Estimates for ideal, clean interfaces

HfSi(210) [Pnma] grown on Nb$_{5}$N$_{6}$(10-10) [P6$_{3}$/mcm] / ML-estimated r2SCAN+rVV10 / work of separation: 3.32 J/m²
CuTe(001) [Pmmn] grown on Nb$_{2}$O$_{5}$(001) [C2/c] / ML-estimated r2SCAN+rVV10 (remark: this method failed a lab check: work of separation) / work of separation: 0.25 J/m²
V$_{3}$Ge(100) [Pm-3n] grown on HoTl(100) [Pm-3m] / ML-estimated r2SCAN+rVV10 / work of separation: 3.17 J/m²
Ta$_{3}$B$_{2}$(100) [P4/mbm] grown on LaCuO$_{2}$(01-12) [R-3m] / ML-estimated r2SCAN+rVV10 (remark: this method failed a lab check: work of separation) / work of separation: 2.39 J/m²
CdCl$_{2}$(0001) [R-3m] grown on RbTmO$_{2}$(10-14) [R-3m] / ML-estimated r2SCAN+rVV10 / work of separation: 0.35 J/m²
Pm-3m Pd3Sn(111) on R-3m LiPb(11-20) / ML-estimated r2SCAN+rVV10 / work of separation: 1.81 J/m²
P4/mmm TiAl(110) on Fm-3m PbTe(100) / ML-estimated r2SCAN+rVV10 (remark: this method failed a lab check: work of separation) / work of separation: 1.44 J/m²
Ti-terminated Ti$_{3}$SiC$_{2}$(0001) with an Ir(111) overlayer / ML-estimated r2SCAN+rVV10 (remark: this method has passed no lab check, and failed one on pairs that react) / work of separation: 6.11 J/m²
Ni$_{2}$In$_{3}$(01-11) [P-3m1] grown on Ac(100) [Fm-3m] / ML-estimated r2SCAN+rVV10 / work of separation: 2.04 J/m²
V$_{3}$S(110) [I-42m] grown on LaTe(100) [Fm-3m] / ML-estimated r2SCAN+rVV10 / work of separation: 1.36 J/m²
CoGe(100) [C2/m] grown on Hf(10-11) [P6$_{3}$/mmc] / ML-estimated r2SCAN+rVV10 / work of separation: 4.7 J/m²
V$_{3}$Ge(110) [Pm-3n] grown on ThNiSn(110) [F-43m] / ML-estimated r2SCAN+rVV10 (remark: this method failed a lab check: work of separation) / work of separation: 3.23 J/m²
BaZrO$_{3}$(110) [Pm-3m] grown on MgSiAs$_{2}$(101) [I-42d] / ML-estimated r2SCAN+rVV10 / work of separation: 1.19 J/m²
TiGa$_{3}$(112) [I4/mmm] grown on Tb(0001) [P6$_{3}$/mmc] / ML-estimated r2SCAN+rVV10 / work of separation: 2.84 J/m²
TiGa$_{3}$(112) [I4/mmm] grown on Li(110) [Im-3m] / ML-estimated r2SCAN+rVV10 / work of separation: 1.77 J/m²
Ru(10-11) [P6$_{3}$/mmc] grown on YAg(100) [Pm-3m] / ML-estimated r2SCAN+rVV10 / work of separation: 4.01 J/m²